In (101)/ZnAl2O4 (001)
functional: ML-r2SCAN+rVV10
remark: this method failed a lab check
separation work: 0.52 J/m^2

Zn4Ag3Al(10-2) surface (Pm, no. 6)
functional: ML-DFT (r2SCAN)
electron work function: 4.38 eV

bilayer Nb2S
functional: ML-r2SCAN+rVV10
remark: this method failed a lab check
work of adhesion (Wad): 0.554 J/m^2

CaSb2O6 (P63/mcm, no. 193)
functional: ML-hybrid DFT (HSE06)
estimated band gap: 4.79 eV